Surrogate-model predictions for possibly hypothetical materials:

formula	space group	system	functional	diffusion energy barrier [eV]
Cd4ZnS5	Cmc21	Zn migration by the vacancy mechanism, charge: 2, path: the easiest	ML-HSE06 on a learned potential's paths	1.40
orthorhombic CaRu₂PN	Cmcm	v_Ca migration, path: the easiest	ML-r2SCAN on a learned potential's paths	1.97
cubic ordered ZnSe₀.₂₅S₀.₇₅	P4̄3m	migration of the S interstitial, path: the easiest	ML-r2SCAN on a learned potential's paths	0.52
monoclinic Cu₂CdSiTeS₃	Cm	v_Cu migration, ion charge: 1, path: the easiest	ML-r2SCAN on a learned potential's paths	0.72
CsLiSiTe3	C2221	Li migration by the vacancy mechanism, charge: 1, path: the easiest	ML-r2SCAN+rVV10 on a learned potential's paths	0.47
rhombohedral SrIn₂SnO₆	R3	v_Sr migration, ion charge: 2, path: the easiest	ML-r2SCAN on a learned potential's paths	2.50
cubic Fe₂IrB	F4̄3m	v_Fe migration, path: the easiest	ML-r2SCAN on a learned potential's paths	1.15
cubic BN	-	migration of the B interstitial, ion charge: 3, path: the easiest	ML-r2SCAN on a learned potential's paths	1.24
orthorhombic Ca₂MnN₃	Cmce	v_Mn migration, ion charge: 2, path: the easiest	ML-HSE06 on a learned potential's paths	2.47
monoclinic Al₉Ga₃IrRh₃	Pm	migration of the Al interstitial, path: the easiest	ML-r2SCAN on a learned potential's paths	0.56
CuInS2	I-42d	Cu migration by the vacancy mechanism, charge: 1, path: the easiest	ML-HSE06 on a learned potential's paths	1.17
monoclinic Li₂CaThS₄	P2/m	v_Ca migration, ion charge: 1, path: the easiest	ML-HSE06 on a learned potential's paths	1.28
cubic ordered Al₀.₂₅Ga₀.₇₅Sb	P4̄3m	migration of the Al interstitial, ion charge: 3, path: the easiest	ML-r2SCAN+rVV10 on a learned potential's paths	0.73
Ta3Ga2	P4/mbm	Ga migration by the interstitial mechanism, path: the easiest	ML-r2SCAN on a learned potential's paths	0.58
hexagonal KCaV₃O₉	P6̄c2	Va_K migration, ion charge: 1, path: the easiest	ML-r2SCAN on a learned potential's paths	0.98
Ti3W4	I4/mmm	W migration by the vacancy mechanism, path: the easiest	ML-r2SCAN on a learned potential's paths	2.04
rhombohedral SrCaIn₄Ru₂O₁₂	R3	migration of the Ca interstitial, ion charge: 2, path: the easiest	ML-HSE06 on a learned potential's paths	0.98
tetragonal BaCaHf₂O₆	I4mm	v_O migration, ion charge: -2, path: the easiest	ML-r2SCAN on a learned potential's paths	0.49
cubic Pt₃SnC	Pm3̄m	v_Pt migration, path: the easiest	ML-r2SCAN on a learned potential's paths	0.98
orthorhombic Ag₂SiO₃	P2₁2₁2₁	v_Ag migration, ion charge: 1, path: the easiest	ML-r2SCAN on a learned potential's paths	0.25
monoclinic BaTi(AsO₄)₂	C2/m	migration of the Ba interstitial, ion charge: 2, path: the easiest	ML-r2SCAN on a learned potential's paths	1.35
cubic La	Im3̄m	migration of the La interstitial, path: the easiest	ML-r2SCAN on a learned potential's paths	0.01
YSi3	I4/mmm	Si migration by the vacancy mechanism, path: the easiest	ML-r2SCAN on a learned potential's paths	0.59
monoclinic SeO₃	P2₁/c	v_O migration, ion charge: -2, path: the easiest	ML-r2SCAN on a learned potential's paths	0.76
Ca2La6Pm2Sc2O17	P1	O migration by the vacancy mechanism, charge: -2, path: the easiest	ML-r2SCAN on a learned potential's paths	0.62
O	P63/mmc	O migration by the vacancy mechanism, path: the easiest	ML-r2SCAN+rVV10 on a learned potential's paths	0.61
tetragonal Ca₃Ga₂As₄	I4/mcm	v_As migration, ion charge: -3, path: the easiest	ML-HSE06 on a learned potential's paths	0.69
NaDyS2	R-3m	Dy migration by the interstitial mechanism, charge: 1, path: the easiest	ML-HSE06 on a learned potential's paths	1.62
LiVGe2O6	C2/c	Li migration by the interstitial mechanism, charge: 1, path: the easiest	ML-HSE06 on a learned potential's paths	0.51
orthorhombic Sr₂Tl₂O₅	Pnma	v_Sr migration, ion charge: 2, path: the easiest	ML-r2SCAN on a learned potential's paths	1.35
Ca2ZnUO6	Fm-3m	O migration by the vacancy mechanism, charge: -2, path: the easiest	ML-HSE06 on a learned potential's paths	0.51
Bi2O2Se	I4/mmm	O migration by the vacancy mechanism, charge: -2, path: the easiest	ML-r2SCAN on a learned potential's paths	0.34